| formula | space group | system | theory | specific surface energy [J/m2] |
|---|---|---|---|---|
| Ta3CoB5 | P-62c | (21-30) surface | ML-r2SCAN | 3.07 |
| (11-22)-oriented In2Rb4Se5 surface | P31m, No. 157 | - | ML-r2SCAN+rVV10 | 0.36 |
| (11-2)-oriented RuTiBi2O6 surface | P21/c, No. 14 | - | ML-r2SCAN | 0.89 |
| (001)-oriented MnNd2O4 surface | I4/mmm, No. 139 | - | ML-r2SCAN | 1.03 |
| (051)-oriented Al7Fe3 surface | Amm2, No. 38 | - | ML-r2SCAN | 1.64 |
| (11-3)-oriented Al2Ga2Au5 surface | P-1, No. 2 | - | ML-r2SCAN | 0.76 |
| Pt8Ru | I4/mmm | (100) surface | ML-r2SCAN | 2.13 |
| (001)-oriented TiZrMg surface | P4/nmm, No. 129 | - | ML-r2SCAN | 0.83 |
| (110)-oriented pyrochlore Sn2Ho2O7 surface | - | - | ML-r2SCAN | 1.79 |
| (10-1)-oriented W4Bi2TlRbO16 surface | C2/c, No. 15 | - | ML-r2SCAN+rVV10 | 0.56 |
| (122)-oriented AlCu2Pd5 surface | Pbam, No. 55 | - | ML-r2SCAN | 1.63 |
| (100)-oriented Se2O3F2 surface | P-1, No. 2 | - | ML-r2SCAN+D4 | 0.21 |
| (20-1)-oriented Ir3InBa4O12 surface | C2/m, No. 12 | - | ML-r2SCAN | 0.89 |
| (01-13)-oriented ordered Cs1.5Li0.5I surface | P-3m1, No. 164 | - | ML-r2SCAN | 0.11 |
| (111)-oriented Cs6SiCd surface | Amm2, No. 38 | - | ML-r2SCAN+rVV10 | 0.12 |
| KEr(CO3)2 | C2/c | (100) surface | ML-r2SCAN+rVV10 | 0.56 |